Calculated results with some random noise added

approximate HSE06 run on HfO2 in Pca21, Sc_Hf-V_O pair (remark: the host may rearrange around Sc_Hf(+1)) finished: binding energy evaluated at the host's own trapped hole's level = 0.28 eV
approximate HSE06 run on theta-Al2O3 in C2/m, N on the O site beside a F_O substitution finished: binding energy of the +2 complex = -0.03 eV